crystal  symmetry  theory  phonon contribution to the Helmholtz free energy (T = 600 K) [meV/atom]
Cs₂Rb₄Ag₃Au₃F₁₈  P2₁/c  ML-r²SCAN+rVV10  -168
lutetium phosphate  C222₁  ML-r²SCAN+U  -14
Cs2O3  C2/m  ML-r²SCAN+rVV10  -176
Na3LiCl7  Cm  ML-r2SCAN meta-GGA  -175
ThCu₂  P6/mmm  ML-r2SCAN meta-GGA  -209
copper germanium telluride  Imm2  ML-r2SCAN meta-GGA  -202
CaV₂O₂F₈  P1̄  ML-r²SCAN+rVV10  -69
Li₆Mg₃Zn₄Rh₃  Pm3̄  ML-r2SCAN meta-GGA  -120
NiPtCrO₆  P3̄1c  ML-r²SCAN+U  -27
V₂Te₃Au₆O₁₀F₁₅  Pnma  ML-r²SCAN+U  -93
CsBeB₃O₆  Pna2₁  ML-r2SCAN meta-GGA  23
MnRhSn  Pnma  ML-r2SCAN meta-GGA  -176